Values estimated by a neural network for real and hypothetical materials:

ML-DFT (r2SCAN) run on crystalline Sr3Ru on amorphous Al2O3 (remark: a learned potential made the glass) finished: work of adhesion Wad for rigid separation = 2.66 J m⁻²
ML-DFT (r2SCAN) run on Al2O3 covered by ZrSn (remark: a learned potential made the glass) finished: work of adhesion Wad for rigid separation = 1.13 J m⁻²
ML-DFT (r2SCAN) run on HfSiO4 covered by AlSn (remark: a learned potential made the glass) finished: work of adhesion Wad for rigid separation = 0.71 J m⁻²
ML-DFT (r2SCAN) run on N3La on amorphous Al2O3 (remark: a learned potential made the glass) finished: work of adhesion Wad for rigid separation = 1.67 J m⁻²